Estimates from a network trained on simulations.

Q: What does ML-r²SCAN+U give for WBa₂O₅ (#12)?
A: The static permittivity is 13.9.

Q: What does ML-r2SCAN meta-GGA give for K2SrOsO6 (I4/m)?
A: The static permittivity is 17.1.

Task: estimate the ML-r²SCAN+U and HSE06 result for Mn₄Co₃O₁₄ (#5).
Answer: static permittivity 12.3

Q: What does ML-r²SCAN+U and HSE06 give for NiMnO2F2 (C2/m)?
A: The static permittivity is 8.4.

Task: estimate the ML-r2SCAN meta-GGA result for Bi₂Cu₃B₄SbS₁₁ (#36).
Answer: static permittivity 20.9

Task: estimate the ML-r²SCANh result for Zr₂PtSrO₆ (#26).
Answer: static permittivity 28.7

Q: What does ML-r2SCAN meta-GGA give for GdHTe (P-6m2)?
A: The static permittivity is 16.6.

Q: What does ML-r²SCANh give for RhNaO₂ (#194)?
A: The static permittivity is 8.6.

Q: What does ML-r2SCAN meta-GGA give for C7H10OS4Si (P-1)?
A: The static permittivity is 3.96.

Q: What does ML-r²SCAN and r²SCAN+rVV10 give for AuSbSe₂ (#7)?
A: The static permittivity is 20.7.

Task: estimate the ML-r²SCAN+U and HSE06 result for Mn₂P₄O₁₃ (#20).
Answer: static permittivity 6.8

Task: estimate the ML-r²SCAN and r²SCAN+rVV10 result for Mg₄GeSe₄S (#4).
Answer: static permittivity 8.8

Task: estimate the ML-r2SCAN meta-GGA result for TaScSr₂S₆ (#14).
Answer: static permittivity 66

Q: What does ML-r2SCAN meta-GGA give for Bi₂Ca₂O₅ (#2)?
A: The static permittivity is 18.2.

Task: estimate the ML-r²SCAN+U, with HSE06's ε∞ result for CrY₃Be₁₈O₂₄ (#162).
Answer: static permittivity 9.4

Q: What does ML-PBEsol+U give for Hf₂NdF₁₁ (#72)?
A: The static permittivity is 7.9.

Task: estimate the ML-r²SCAN+rVV10, with PBEsol+U's ε∞ result for LiVSe2 (P63/mmc).
Answer: static permittivity 21.9

Task: estimate the ML-r2SCAN meta-GGA result for AgMg2AlS4 (I-42m).
Answer: static permittivity 6.9

Q: What does ML-r2SCAN meta-GGA give for Cs2MgF4 (P21)?
A: The static permittivity is 7.0.

Q: What does ML-r2SCAN meta-GGA give for Ca9TiGe16RuO45 (P21/m)?
A: The static permittivity is 14.3.

Task: estimate the ML-r2SCAN meta-GGA result for AlLiSi₂O₆ (#33).
Answer: static permittivity 6.25

Q: What does ML-r²SCAN+U and PBEsol+U give for mullite-type Al₄Bi₂O₉?
A: The static permittivity is 12.6.

Task: estimate the ML-r2SCAN meta-GGA result for NaZnAlS3 (Pmn21).
Answer: static permittivity 7.3

Task: estimate the ML-r²SCAN and r²SCAN+rVV10 result for VHfO₄F (#173).
Answer: static permittivity 13.4